Predictions of a model fitted to DFT for known or invented materials (not first-principles results):

[ML-r2SCAN meta-GGA] Fe2HfSi [P4/mmm]: hole effective mass mh* = 0.5 m₀
[ML-r2SCAN+rVV10 with HSE06 band edges] MgBr₂ (0001) with an InN (11-20) overlayer: valence-band offset (InN minus MgBr₂) = 2.6 eV